Machine-learning estimates, not calculations

Pt$_2$Te$_3$(0001) on an AgCuS(001) substrate by surrogate r2SCAN+rVV10 (remark: this method failed a lab check: work of separation) → work of separation 0.6 J/m²